Rough figures, taken from calculations and perturbed at random

α-quartz germanium(IV) oxide, Y(Ge)–H(i) center; approximate HSE06 (remark: Y_Ge can rearrange into a lower defect); Eb (neutral pair from neutral constituents, isolated defects minus complex): 4.98 eV
zirconium(IV) silicate (I41/amd), F(O)–P(Si) center; approximate HSE06; Eb ((F(O)-P(Si))•• from F(O)• + P(Si)•, isolated defects minus complex): -1.88 eV
ZB gallium monoarsenide, Cu(Ga)–In(Ga) center; approximate HSE06; Eb (EF at the VBM, isolated defects minus complex): -0.08 eV
ordered Hf0.5Zr0.5O2 (Pc), Mg(Hf)–Ta(Hf) center, ordered alloy structure; approximate HSE06; charge-state transition level (0/-) under the CBM: 4.05 eV